These calculated values have been blurred a little, so none is exact

approximate r2SCAN run on zinc-blende AlAs, Mn interstitial [+2], unpaired electrons: 5 finished: kinetic barrier to long-range diffusion (in all three dimensions) = 0.59 eV
approximate r2SCAN run on CdTe in F-43m, migration of interstitial Ta, zinc-blende, charge +2, unpaired electrons: 3 (remark: The search reached its limit of time before it had tried every likely hop, so a lower path is likelier than usual; If the spin changes on the way, to 1 unpaired electrons, the barrier in r2SCAN could be as low as 0.87 eV) finished: migration barrier (in all three dimensions) = 0.74 eV
approximate r2SCAN run on ZrO2 in P21/c, interstitial Ag atom carrying total charge +1, monoclinic finished: activation energy for migration (in all three dimensions) = 2.33 eV
approximate HSE06 run on SnO in P4/nmm, B in interstitial configuration [+1], tetragonal (remark: r2SCAN's barrier changed by +0.57 eV from the smaller supercell to the larger, so it may not be converged in the cell's size) finished: energy barrier for diffusion (excluding formation) (within the (0 0 1) plane) = 0.87 eV
approximate r2SCAN run on Sc2O3 in Ia-3, C migration by the interstitial mechanism, bixbyite, charge +4 finished: hopping barrier for long-range diffusion (in all three dimensions) = 2.12 eV
approximate r2SCAN run on BeO in P63mc, Ni substituting Be and migrating via a Be vacancy in the -2 charge state, wurtzite, unpaired electrons: 2 finished: long-range migration barrier (within the (0 0 1) plane) = 1.82 eV
approximate HSE run on monoclinic Al₂O₃ in C2/m, diffusion of interstitial vanadium, θ-phase, 3+ charge state, unpaired electrons: 2 finished: migration energy barrier along the [0 1 0] direction = 0.55 eV
approximate r2SCAN run on diamond, Hf atom at an interstitial site in charge state 0 finished: activation energy for migration (in all three dimensions) = 3.05 eV